Approximate values from a learned model for known or invented materials (not first-principles results)

Within ML-r²SCAN, crystalline Cd3NbN4/a-Al2O3 (remark: a learned potential made the glass) is found to have a work of adhesion W_ad for rigid separation of 1.78 J m-2.